Estimates, from a fitted model

For each compound: ML-estimated elastic modulus [gigapascals]; ML-estimated atomic volume [Å³]; ML-estimated Debye temperature [kelvin]
hexagonal Hf0.12Ti0.88 [P6_3/mmc, hexagonal] = 118 18.16 343
Ta0.75Pd0.25 = 252 17.17 267
Zr3Sn0.85Al0.15C2 [P63/mmc] = 247 15.97 500
Ce2SmSi2 = 90 26.0 243
monoclinic Ho0.31Yb1.69Si2O7 [C2/m, monoclinic] = 186 12.54 479
tetragonal RhMn2Si2 [I4/mmm, tetragonal] = 218 13.23 446
Si5Er3 = 150 18.60 390
Fe0.504Ru0.126Ni0.32Co0.05 = 191 12.07 404
Fe0.7Mn0.3N0.97 = 173 10.20 505
Ba2La2Zr2Sn2S13 = 73 23.7 282
Na2ZrO3 = 134 12.64 528
GaFe2Ir = 178 13.03 309
Fe0.99Ni0.01 = 203 11.79 463
ZrNbTaMnVC5 = 397 10.76 623
Ti0.62V0.38C = 477 9.90 887
cubic Cr3IrPd [Pm-3m, cubic] = 251 13.69 381
Ti0.65Ta0.11V0.144Co0.096C = 448 10.12 791
YbCl6 = 14.0 29.0 144
Pt0.87Rh0.13 = 187 14.89 247
cubic elemental fluorine [Fd-3m, cubic] = 8.6 15.56 155
Si2V2O = 226 12.34 571
CNb0.08Ti0.92 = 466 10.58 901
ZrIr4.51Fe0.49 = 423 14.94 365
Sc0.84Al0.16P = 153 18.53 503
Hf0.58Zr0.42B2 = 536 9.97 782
Yb2Mn2Zn3Si3 = 144 16.79 348
Al0.8Co6.2568Sb0.0632W0.88 = 264 11.61 445
Tl4Sn9 = 32.3 27.9 124
Tm3Cu2B2N3 = 231 12.43 417
NbVNi = 200 14.19 378
La2BaGa2O7 = 163 14.11 424
SiNbTaNMnC5 = 261 10.84 514